A fitted model's guesses for possibly hypothetical materials (not calculations)

ML-r²SCAN+rVV10 with HSE06 band edges predicts that the Al(111)/1L-SnSe₂ junction (remark: this method failed a lab check) has an electron barrier of 0.4 eV.
ML-HSE06 gives HgMg4Te4S (I-4) a predicted band gap of 2.4 eV.
ML-r²SCAN+rVV10 predicts that K₂YUSe₄ (#10) has a mean electron mass of 0.5 electron masses.
ML-r²SCAN+rVV10 with HSE06 band edges gives a cubic BaSnO₃(110)/orthorhombic ScAlN₂(010) [wurtzite (10-10)] heterostructure a valence offset (film less substrate) of -2.1 eV.
ML-r²SCAN predicts that the (112) surface plane of SrPtS₂ (#115) has a surface energy of 0.6 J/m².
ML-r²SCAN gives a film of CoNi on HfO₂ (remark: a learned potential made the glass) a unrelaxed work of separation of 2.0 J/m².
ML-HSE06 + SOC gives GaSb/In0.5Al0.5As on MgS0.3125Te0.6875(001) (remark: this method failed a lab check) an electron barrier from the first layer into the second of -0.3 eV.
ML-r²SCAN predicts that neutral V_N in Y₄TaN₅ (#79) (N-rich) has a defect formation energy of 4.0 eV.
ML-r²SCAN gives Pb4IF7 (Cmcm) a mean electron mass of 0.6 electron masses.
ML-r²SCAN predicts that Sr₃Ag₄In₄ (#71) has a shear modulus of 17 GPa.
ML-r²SCAN gives the (102) surface plane of Ca₅Si₃F (#140) a work function of 2.9 eV.
ML-r²SCAN+rVV10 gives Pmmn Cu3Sn(100) on P42/mnm ZnF2(101), fit 3 (remark: this method failed a lab check) a work of separation of 0.6 J/m².
ML-r²SCAN predicts that Mo₄NiSi (#97) has a bulk modulus of 271 GPa.
ML-r²SCAN predicts that Li₂Mg₃B₃Ir₁₂Rh₃ (#42) has an energy of formation of -0.3 eV per atom.
ML-r²SCAN+rVV10 gives Se₁₅H₁₂BrNO (#4) an energy of formation of -0.2 eV per atom.
ML-r²SCAN+rVV10 predicts that non-crystalline In₀.₂₄Te₀.₆₆S₀.₁ (remark: a learned potential made the glass) has a density of 5.6 g/cm³.
ML-r²SCAN gives the (110) surface plane of Rb₂Nb₄Sn₂O₁₃ (#109) an ionization potential of 5.3 eV.
ML-HSE06 + SOC predicts that Hg0.625Cd0.375Te/Zn0.8125Cd0.1875Te on Zn0.1875Cd0.8125Te(001) (remark: this method failed a lab check) has a hole barrier from the first layer into the second of 0.2 eV.
ML-r²SCAN+rVV10 gives Sr₃WO₆ (tristrontium tungstate) (#62) a mean lattice thermal conductivity with one isotope of each element at 300 K by the Boltzmann equation in r2SCAN of 2.5 W/(m K).
ML-r²SCAN+rVV10 with HSE06 band edges gives Pb(111) on SrHfO3(001) (orthorhombic perovskite structure) an electron barrier of 2.1 eV.
ML-HSE06 gives Rb₃NaCe₂Se₆ (#11) a predicted band gap of 1.8 eV.
ML-r²SCAN with hybrid band edges predicts that the Bi₀.₇Sc₀.₃O₁.₅/InGaAs₂ interface (remark: a learned potential made the glass; this method failed a lab check) has an electron barrier of 1.4 eV.
ML-r²SCAN gives neutral V_Ti in YTiGe (#129) (Ti-rich) a defect formation energy of 2.3 eV.
ML-HSE06 + SOC gives the In₀.₁₈₇₅Al₀.₀₆₂₅Ga₀.₇₅N/In₀.₀₆₂₅Al₀.₁₈₇₅Ga₀.₇₅N heterojunction (substrate: GaN(10−10)) (remark: this method failed a lab check) a hole barrier from the first layer into the second of 0.2 eV.